BaSr₃In₂O₆F₂ [C2, No. 5], (100) facet, from the bulk band edges by ML-DFT-r2SCAN => ionization energy 4.51 eV
Fe(110) contact to monolayer Bi₂Se₃ by ML-r2SCAN+rVV10 with HSE06 band edges (remark: this method failed a lab check) => electron injection barrier -0.59 eV
LiPu2VCl3F5 [Pnma] by ML-r2SCAN+U => bulk modulus 50.5 GPa
PdZnRh3 [Cmcm] by ML-DFT-r2SCAN => shear modulus 86 GPa
Be₂AsN₃ [Cmc2₁, No. 36], (110) facet, from the bulk band edges by ML-DFT-r2SCAN => ionization energy 6.67 eV
magnesium metasilicate (MgSiO₃) [Cmcm, No. 63], Mg_Si center, growth conditions giving the lowest defect formation energy by ML-r2SCAN with HSE06 band edges (remark: further charges may be stable) => energy of defect formation with the Fermi level at the gap centre -0.68 eV
V₃Sn(110)/BaSnO₃(110) by ML-r2SCAN+rVV10 (remark: this method failed a lab check) => work per unit area to separate the interface into two free surfaces 3.97 J m⁻²
Fm-3m Al(100) on I-42d MgSiAs2(100) by ML-r2SCAN+rVV10 with HSE06 band edges (remark: this method failed a lab check) => electron injection barrier 0.84 eV